Estimates, from a fitted model

For each compound: ML-estimated highest zone-centre phonon frequency [meV]; ML-estimated enthalpy of formation [eV/atom]
Cr4Nb2O9 | 91 -2.49
Pb0.4Sn0.38Ge0.02In0.2Te | 6.3 -0.34
Na3DyI3Br3 | 26 -1.74
K2PtF4 | 64 -2.32
KCsNiC2 | 220 -0.02
Al2LiGa2H2N5 | 220 -0.89
BaHfAg2O4 | 80 -2.24
NaCrP2S6 | 78 -0.70